Estimated by a model fitted to DFT

Compound & Space group & System & Method & Remark & Result \\
\hline
3C-SiC & F-43m & complex of the Na_Si substitutional defect and Sn at a site normally held by Si at nearest-neighbour separation & ML-predicted HSE06 & shallow levels aren't counted & transition level above valence band (+1/0) 0.22 eV \\
wurtzite AlN & - & Ca_Al-Sc_Al pair & surrogate HSE06 & shallow levels aren't counted & transition level for 0/-1 relative to the VBM 1.08 eV \\